Approximate values from a learned model for known or invented materials (not first-principles results)

With ML-r²SCAN+rVV10, we obtain for amorphous W46Te34Sn20 (remark: a learned potential made the glass) a formation energy of 0.2 eV/atom.

With ML-HSE06 + SOC, we obtain for the junction between Ge and Ge$_{0.28125}$Si$_{0.71875}$, strained to GaAs (110) (remark: this method failed a lab check) an electron barrier from the first layer into the second of -0.3 eV.